Estimates, from a fitted model

Columns: ML-estimated hardness H [GPa]; ML-estimated Debye temperature θ_D [K]; ML-estimated shear modulus [GPa]; ML-estimated highest Γ-point phonon frequency [cm⁻¹]; ML-estimated volume per atom [Å³]
ZrB₄: 30, 930, 198, 1089, 9.06
OsAl₄C₄: 14, 621, 123, 864, 11.18
Nb₀.₉₉₄₇Ir₀.₀₀₅₃: 0.9, 270, 35.6, 210, 18.12
Li10Si4O13: 5.2, 732, 52, 998, 9.73
CeC: 6.7, 286, 40.4, 655, 18.91
TaAu: 2.9, 259, 76, 150, 17.28
Zr₀.₂Ti₀.₈C: 28, 850, 180, 673, 11.07
CaLi₂Sr₂Ge₂: 2.2, 293, 24.0, 327, 26.2